# Properties predicted by machine learning for materials that may not exist

With ML-r²SCAN, we obtain for intermetallic Ni<sub>2</sub>Ag<sub>6</sub>PdAu<sub>3</sub> (C2/m) an absorptive part of the interband relative permittivity at 3 eV of 8.2.
With ML-r²SCAN, we obtain for Ir2 La3 Mn2 Ru1 W1 (R-3m) an absorptive part of the interband relative permittivity at 3 eV of 18.8.
With ML-r²SCAN, we obtain for the titanium nitride Ti<sub>3</sub>N<sub>2</sub> (P-3m1) an absorptive part of the interband relative permittivity at 3 eV of 10.0.
With ML-r²SCAN, we obtain for Co5 Ga5 P1 Pt2 Sn1 (P4/mmm) an absorptive part of the interband relative permittivity at 3 eV of 12.5.
Calculations on Sc2CoAl8 (P4/mmm) with ML-r²SCAN yield an absorptive part of the interband relative permittivity at 3 eV of 19.6.
With ML-r²SCAN, we obtain for intermetallic Sc<sub>9</sub>AlNi<sub>3</sub>Pd<sub>2</sub> (C2/m) an absorptive part of the interband relative permittivity at 3 eV of 11.9.
With ML-r²SCAN, we obtain for intermetallic PdPt<sub>3</sub>La<sub>2</sub> (P-3m1) an absorptive part of the interband relative permittivity at 3 eV of 15.9.
With ML-r²SCAN, we obtain for MnAgCoZn (F-43m) an absorptive part of the interband relative permittivity at 3 eV of 10.7.